Neural-network predictions for known or invented materials:

We ran ML-r2SCAN+rVV10 on amorphous In54Zn40Ge6 oxide (remark: a learned potential made the glass) and found that its elastic modulus is 101 GPa.
We ran ML-r2SCAN+rVV10 on amorphous Al85Ca15 oxide (remark: a learned potential made the glass) and found that its elastic modulus is 131 GPa.